ML estimates for real and hypothetical materials:

In7TcMoAu14Se21 (C2), at 300 K | ML-r²SCAN+rVV10 | median phonon group velocity (heat-carrying modes) 1.219 km s⁻¹
NiP2O6 (P6_3mc), absolute temperature 300 K | ML-r²SCAN+U | median phonon group velocity (heat-carrying modes) 3.52 km s⁻¹
LaBiAl2O6 (R3), absolute temperature 300 K | ML-r²SCAN | median phonon group velocity (heat-carrying modes) 2.89 km s⁻¹
Ga4OF11 (C2), at 300 K | ML-r²SCAN+U | median phonon group velocity (heat-carrying modes) 3.00 km s⁻¹
YF3 (Pnma), absolute temperature 300 K | ML-r²SCAN | median phonon group velocity (heat-carrying modes) 3.11 km s⁻¹
SrLaYHfO6 (P2_1), absolute temperature 300 K | ML-r²SCAN | median phonon group velocity (heat-carrying modes) 2.94 km s⁻¹
FeSb2Te4 (C2/m), absolute temperature 300 K | ML-r²SCAN+rVV10 | median phonon group velocity (heat-carrying modes) 1.42 km s⁻¹
MgZn2Te3 (Cc), absolute temperature 300 K | ML-r²SCAN | median phonon group velocity (heat-carrying modes) 2.00 km s⁻¹
Rb3V2Br9 (P6_3/mmc), absolute temperature 300 K | ML-r²SCAN+U+rVV10 | median phonon group velocity (heat-carrying modes) 1.25 km s⁻¹
NaScHfS4 (Imma), absolute temperature 300 K | ML-r²SCAN | median phonon group velocity (heat-carrying modes) 2.27 km s⁻¹
MgBi4SnS8 (P312), absolute temperature 300 K | ML-r²SCAN | median phonon group velocity (heat-carrying modes) 1.60 km s⁻¹
ordered In0.5GaAl0.5O3 (C2/c), absolute temperature 300 K | ML-r²SCAN | median phonon group velocity (heat-carrying modes) 3.60 km s⁻¹
ordered Ba0.4Sr0.6PtSe2O (P2_12_12_1), absolute temperature 300 K | ML-r²SCAN | median phonon group velocity (heat-carrying modes) 1.60 km s⁻¹
Ba6V4ZnSi8O31 (P-1), absolute temperature 300 K | ML-r²SCAN+U | median phonon group velocity (heat-carrying modes) 2.60 km s⁻¹
Ca2Pd3O8 (I4_122), absolute temperature 300 K | ML-r²SCAN | median phonon group velocity (heat-carrying modes) 3.16 km s⁻¹
Ba3CrIrO6 (C2/c), absolute temperature 300 K | ML-r²SCAN+U | median phonon group velocity (heat-carrying modes) 2.48 km s⁻¹
NaGe2PO6 (C2/c), absolute temperature 300 K | ML-r²SCAN+U | median phonon group velocity (heat-carrying modes) 2.78 km s⁻¹
YWB4 (Pbam), absolute temperature 300 K | ML-r²SCAN | median phonon group velocity (heat-carrying modes) 4.27 km s⁻¹
AgAl3As2Se2 (P-4m2), absolute temperature 300 K | ML-r²SCAN | median phonon group velocity (heat-carrying modes) 1.91 km s⁻¹
Ba3SrAl6TeO12 (I4/mmm), absolute temperature 300 K | ML-r²SCAN | median phonon group velocity (heat-carrying modes) 2.49 km s⁻¹
GaAl4Sb5 (Imm2), at 300 K | ML-r²SCAN+rVV10 | median phonon group velocity (heat-carrying modes) 2.34 km s⁻¹
Ba3Se2WO9 (P1), absolute temperature 300 K | ML-r²SCAN+U | median phonon group velocity (heat-carrying modes) 1.86 km s⁻¹
Cs2Cu3Se4 (Fmmm), absolute temperature 300 K | ML-r²SCAN+rVV10 | median phonon group velocity (heat-carrying modes) 1.39 km s⁻¹
LiAg2AsTeS3 (Pmn2_1), absolute temperature 300 K | ML-r²SCAN | median phonon group velocity (heat-carrying modes) 1.38 km s⁻¹
Ca2YbNbO6 (P2_1/c), absolute temperature 300 K | ML-r²SCAN | median phonon group velocity (heat-carrying modes) 3.14 km s⁻¹
SrCaZnSb2 (Cmc2_1), absolute temperature 300 K | ML-r²SCAN+rVV10 | median phonon group velocity (heat-carrying modes) 1.93 km s⁻¹
Ba3Y2MoO9 (Immm), absolute temperature 300 K | ML-r²SCAN | median phonon group velocity (heat-carrying modes) 2.48 km s⁻¹
Sr9Ti4Zn3Sn2O24 (R3), absolute temperature 300 K | ML-r²SCAN | median phonon group velocity (heat-carrying modes) 2.88 km s⁻¹
CaPdTe (P63/mmc), at 300 K | ML-r²SCAN | median phonon group velocity (heat-carrying modes) 1.79 km s⁻¹
Mg5Zn2In2Mo2N10 (P2_1), absolute temperature 300 K | ML-r²SCAN | median phonon group velocity (heat-carrying modes) 3.23 km s⁻¹
LaBi(PO4)2 (I-4m2), at 300 K | ML-r²SCAN | median phonon group velocity (heat-carrying modes) 2.68 km s⁻¹
LiAl3As2Se2 (P-4m2), absolute temperature 300 K | ML-r²SCAN | median phonon group velocity (heat-carrying modes) 2.43 km s⁻¹